Estimated by a model fitted to DFT

- zinc-blende GaAs (F-43m), Ti on the Ga sublattice immediately neighbouring the Si_Ga substitutional defect: ML-HSE06 binding energy (positive if they attract) (Si_Ga(+1) + Ti_Ga(0) → Si_Ga–Ti_Ga(+1)) 0 eV
- quartz (SiO2) (P3221), Li_i defect with K at an interstitial site as its nearest neighbour: ML-predicted HSE06 binding energy for all-neutral constituents 3.83 eV
- YOF, interstitial W atom carrying total charge +1, rhombohedral: ML-HSE06 migration energy 1.67 eV
- zinc-blende GaP (F-43m), interstitial C next to interstitial N: surrogate HSE06 (remark: shallow levels aren't counted) 0/-1 level below the conduction band minimum 0.99 eV
- beta-Ga2O3, first-neighbour pair formed by P at a site normally held by O and Fe at a site normally held by Ga: surrogate HSE06 (remark: shallow levels aren't counted) thermodynamic charge transition level (+5/+4) from the valence band 1.08 eV
- diamond-cubic Ge (Fd-3m, no. 227), complex of the vanadium interstitial and chromium at a substitutional site: ML-hybrid DFT (HSE06) (remark: shallow levels aren't counted) (1+/0) level relative to the valence band maximum 0.63 eV
- sapphire (Al2O3), N_O substitution beside Be on the Al site: estimated HSE06 binding energy for E_F pinned at the valence band's top 2.01 eV
- β-Si3N4 (P63/m), 1NN complex of the Fe_i defect with B substituting for Si: ML-predicted HSE06 (remark: shallow levels aren't counted) ε(+2/+1) − E_V 0.67 eV
- MgO (Fm-3m), interstitial Sn atoms carrying total charge 0, rock-salt: ML-predicted HSE06 energy barrier for diffusion (excluding formation) 0.67 eV
- 4H-SiC, complex of a Li interstitial and an O atom at an interstitial site: estimated HSE06 (remark: shallow levels aren't counted) +1/-1 ionization level above the VBM 2.14 eV
- baddeleyite-type HfO2, Cu on Hf's site next to La on Hf's site: ML-estimated HSE06 pair binding energy for a Fermi level at the host's own trapped hole's level 0.96 eV
- wurtzite AlN, Sc on Al's site next to Zr on Al's site: surrogate HSE06 neutral-state association energy 0.35 eV
- Hf0.5Zr0.5O2 in hafnia's polar orthorhombic form, with Hf and Zr in alternate (001) planes, single La atom replacing Hf paired with Ag at a site normally held by Hf at nearest-neighbour distance: ML-predicted HSE06 binding energy (positive if they attract) (Ag_Hf(0) + La_Hf(+1) → Ag_Hf–La_Hf(+1)) 0.93 eV
- alpha-quartz GeO2 (P3121), S on O's site next to S on O's site: ML-HSE06 energy lowering upon pairing, S_O(0) + S_O(0) → S_O–S_O(0) 0.17 eV
- zinc-blende CdTe (F-43m), Li occupying one Cd site and substitutional As on the Te site on neighbouring sites: estimated HSE06 binding energy (positive if they attract) (between neutral defects) 0.82 eV
- baddeleyite (ZrO2), nearest-neighbor pair of In replacing a Zr atom and a Hf atom occupying a Zr site: ML-predicted HSE06 binding energy of the complex formed via Hf_Zr(0) + In_Zr(0) → Hf_Zr–In_Zr(0) -0.02 eV
- InGaZnO4 (P2/m), nearest-neighbor pair of zinc at a gallium site and an aluminum atom occupying an indium site, an ordered alloy: surrogate HSE06 (remark: shallow levels aren't counted) transition level above valence band (+1/0) 0.17 eV
- C (Fd-3m), Cd on C's site next to interstitial F: surrogate HSE06 complex binding energy with E_F at the valence band's top 2.94 eV
- SnO2, C_O + V_O complex in the -2 charge state, rutile: ML-estimated r2SCAN long-range migration barrier 3.01 eV
- diamond cubic Si, interstitial Co next to interstitial Fe: ML-HSE06 binding energy at E_F = the conduction band's bottom 0.34 eV
- orthorhombic Si2N2O, Li on Si's site next to N on Si's site: surrogate HSE06 charge-conserving binding energy for Li_Si(-3) + N_Si(-3) → Li_Si–N_Si(-6) -2.75 eV
- cuprite Cu2O, Al on Cu's site next to interstitial Ni: surrogate HSE06 complex binding energy with E_F at the valence band's top -1.13 eV
- CaF2 (Fm-3m), Be atom at an interstitial site, q = +2, fluorite-type: ML-predicted HSE06 kinetic barrier to long-range diffusion 1.36 eV
- TiO2, Br(i) with charge +3, rutile: estimated r2SCAN migration enthalpy 1.18 eV